Estimates from a network trained on simulations for known or invented materials (not calculations).

In0.6875Al0.0625Ga0.25As/Al0.875Ga0.125Sb heterojunction, pseudomorphic on GaAs0.375Sb0.625(001) / ML-HSE06 + SOC (remark: this method failed a lab check) / ΔEv (first layer relative to the second layer) -0.48 eV
Si0.9375Sn0.0625/Si0.25Ge0.75 heterojunction, pseudomorphic on Ge(110) / ML-HSE06 + SOC (remark: this method failed a lab check) / ΔEv (first layer relative to the second layer) -0.31 eV
In0.25Al0.75As/In0.4375Ga0.5625As on AlAs(001) / ML-HSE06 + SOC (remark: this method failed a lab check) / ΔEv (first layer relative to the second layer) -0.48 eV
In0.25Ga0.75As/In0.5Al0.5P heterojunction, pseudomorphic on Si0.25Ge0.75(001) / ML-HSE06 + SOC (remark: this method failed a lab check) / ΔEv (first layer relative to the second layer) 0.88 eV